Learned estimates of DFT results for possibly hypothetical materials.

junction between Ca0.5Pb0.5SnO3 and SrGeO3 (substrate: KTaO3(001)) | an ML model of a dielectric-dependent hybrid + SOC (remark: this method failed a lab check) | valence-band edge of Ca0.5Pb0.5SnO3 above that of SrGeO3: 0.6 eV
junction between PbSnO3 and LaAl0.5Sc0.5O3 (substrate: SrTiO3(001)) | an ML model of a dielectric-dependent hybrid + SOC (remark: this method failed a lab check) | valence-band edge of PbSnO3 above that of LaAl0.5Sc0.5O3: 0.7 eV
junction between KNbO3 and LaAl0.25Sc0.75O3 (substrate: YInO3(001)) | an ML model of a dielectric-dependent hybrid + SOC (remark: this method failed a lab check) | valence-band edge of KNbO3 above that of LaAl0.25Sc0.75O3: 0.2 eV
β-Al1.25In0.5Ga0.25O3/β-Al0.75In0.25GaO3 on β-AlGaO3(001) | an ML model of a dielectric-dependent hybrid + SOC (remark: this method failed a lab check) | valence-band edge of β-Al1.25In0.5Ga0.25O3 above that of β-Al0.75In0.25GaO3: 0.0 eV
junction between KNbO3 and Ba0.5Sr0.5TiO3 (substrate: LaScO3(001)) | an ML model of a dielectric-dependent hybrid + SOC (remark: this method failed a lab check) | valence-band edge of KNbO3 above that of Ba0.5Sr0.5TiO3: -0.1 eV
junction between β-Al0.25In0.5Ga1.25O3 and β-(In0.125Ga0.875)2O3 (substrate: β-Al0.5In0.5GaO3(001)) | an ML model of a dielectric-dependent hybrid + SOC (remark: this method failed a lab check) | valence-band edge of β-Al0.25In0.5Ga1.25O3 above that of β-In0.25Ga1.75O3: 0.1 eV
junction between KTaO3 and LaLuO3 (substrate: LaScO3(001)) | an ML model of a dielectric-dependent hybrid + SOC (remark: this method failed a lab check) | valence-band edge of KTaO3 above that of LaLuO3: -0.3 eV
junction between β-(Al0.25Ga0.75)2O3 and β-Al0.75In0.25GaO3 (substrate: β-Al2O3(−201)) | an ML model of a dielectric-dependent hybrid + SOC (remark: this method failed a lab check) | valence-band edge of β-Al0.5Ga1.5O3 above that of β-Al0.75In0.25GaO3: -0.2 eV